Estimated by a model fitted to DFT

With ML-estimated HSE, we obtain for substitutional F on the C site next to substitutional O on the Si site in 3C-SiC [No. 216] an E_bind for neutral pair from neutral constituents (energy released on pairing) of 2.7 eV.
With ML-HSE, we obtain for substitutional N on the O site next to Co at an interstitial site in monoclinic HfO2 [No. 14] (remark: shallow levels aren't counted) a (7+/6+) charge transition level below the CBM of 5.25 eV.